Estimates for ideal, clean interfaces

Within estimated r²SCAN+rVV10, a titanium monoboride (001)/silver subfluoride (01-11) stack is found to have an ideal work of separation (W_sep) of 3.9 J/m^2.

N-ended ε-Fe2N-structured ditantalum nitride (0001) covered by calcium (111) was studied in estimated r²SCAN+rVV10 (remark: this method has passed no lab check, and failed one on pairs that react), where its separation work equals 2.62 J/m^2.